ML-r2SCAN+rVV10 gives a (01-12) slab of Sr3In3O8 (#166) a surface energy of 1.0 J/m².
ML-r2SCAN+rVV10 with HSE06 band edges predicts that As on Ga's site in In3GaAs4 (P-43m) (remark: further charges may be stable) has a (+1/0) donor level above the valence band of 0.5 eV.